crystal, space group, case, method, remark, result
barium(110)/bismuth oxychloride (001) interface, -, -, ML-r2SCAN+rVV10 with HSE06 band edges, -, Ec − EF at the interface -0.15 eV
Fe12Ni3Pt48Ru, P4/mmm, -, ML-r2SCAN, -, plasma frequency 4.30 eV
single-layer WSSe (Se side down)/zinc(10-10), -, -, ML-r2SCAN+rVV10, -, unrelaxed work of separation W_sep 0.40 J m⁻²
strontium hafnate (010) [Pnma] on praseodymium(III) oxide (0001) [P-3m1], -, -, ML-r2SCAN+rVV10 with HSE06 band edges, 4f levels left out, VBO (SrHfO3 − Pr2O3) -0.36 eV
"platinum diselenide (0001) [P-3m1]/nickel monoaluminide (110) [Pm-3m] interface, lattice match 2", -, -, ML-r2SCAN+rVV10, this method failed a lab check, interfacial work of separation 1.00 J m⁻²
Al2O5SnZn, Pca21, -, ML-r2SCAN and r2SCAN+rVV10, -, static dielectric constant ε0 10.2
S8Se8W7Zr, P3m1, -, ML-HSE06, -, estimated band gap 0.48 eV
Li10Rb10S8Se12Th5, I-4, -, ML-r2SCAN+rVV10, -, estimated band gap 2.50 eV
C9H12O4, P-1, -, ML-r2SCAN+U, -, shear modulus μ 5.9 GPa
ordered CdTe0.5Se0.5, I-42d, "Se-on-Te antisite, growth conditions most conducive to defect formation", ML-r2SCAN+rVV10 with HSE06 band edges, further charges may be stable, formation energy with the Fermi level at midgap -0.01 eV
scandium trialuminide (111)/diamond-type carbon(110) interface, -, -, ML-r2SCAN+rVV10, this method failed a lab check, interfacial work of separation 4.09 J m⁻²
"AlAs1−xSbx (x = 0.4375)/indium phosphide heterostructure, strained to GaAs (001)", -, -, ML-HSE06 + SOC, this method failed a lab check, CBO (InP − AlAs0.5625Sb0.4375) -0.24 eV